A fitted model's guesses for possibly hypothetical materials (not simulated directly):

(106) ZrSc3Li3S8 surface (P2/m) by ML-DFT (r2SCAN) => ionization energy 5.91 eV
Ga5La3GeO14 (P321) by ML-DFT (r2SCAN) => mean lattice thermal conductivity with one isotope of each element at 300 K by the Boltzmann equation in r2SCAN 1.29 W/(m K)
ZrSc2O (Cmmm) by ML-DFT (r2SCAN) => formation energy -1.55 eV per atom
BaAgSb(0001)/Na2PtO2(001) by ML-r2SCAN+rVV10 with HSE06 band edges => valence offset (film less substrate) 2.20 eV